| crystal | space group | functional | heat of formation [eV per atom] |
|---|---|---|---|
| Sc2Pd4GaSn | P4/mmm, tetragonal | ML-DFT (r2SCAN) | -0.87 |
| Ra2Nb2O7 | C2/m, monoclinic | ML-hybrid DFT (HSE06) | -2.90 |
| Ba6AuN | P-31m | ML-r2SCAN+rVV10 | -0.39 |
| Zr7B2 | P-3m1, trigonal | ML-DFT (r2SCAN) | -0.24 |
| Ca11Ce2Ni3H13 | P6mm, hexagonal | ML-DFT (r2SCAN) | -0.47 |
| Sc6As2SeS3 | C2/m | ML-DFT (r2SCAN) | -1.90 |
| Ce(BH4)3 | Amm2 | ML-DFT (r2SCAN) | -0.31 |
| LiZnBe5BO8 | P-42m, tetragonal | ML-DFT (r2SCAN) | -2.68 |